Ni3 O6 Rh2 [No. 12]
functional: ML-r2SCAN+U
net magnetization: 0.003 T